Estimates, from a fitted model

For each compound: ML-estimated highest optical phonon frequency [cm⁻¹]; ML-estimated thermal conductivity [W/(cm K)]; ML-estimated tensile modulus [GPa]
Y₀.₈₅Sc₀.₁₅H₁.₉₂: 1209, 0.366, 141
BiNa₂O₄: 657, 0.0235, 66
SrY2CuO5: 689, 0.0277, 171
AlS: 478, 0.116, 53
LaS₃Sc: 367, 0.0175, 93
Ga₂Hf₂Ba₂Ge₆O₂₁: 938, 0.0218, 123
LiTa6Cl19: 463, 0.0155, 34.9
Cs2PdBr4 (P4/mmm): 238, 0.0080, 13.3